Learned estimates of DFT results (not calculations):

| Crystal | Space group | Method | Vibrational free energy at 1000 K [meV/atom] |
|---|---|---|---|
| Co<sub>3</sub>MnO<sub>4</sub> | P-43m, no. 215 | ML-r2SCAN | -244 |
| PdAs2 | P63/mmc | ML-r²SCAN+rVV10 | -398 |
| YScB<sub>4</sub> | P6/mmm, no. 191 | ML-r2SCAN | -132 |
| NbCrSb | Pnma, no. 62 | ML-r2SCAN | -389 |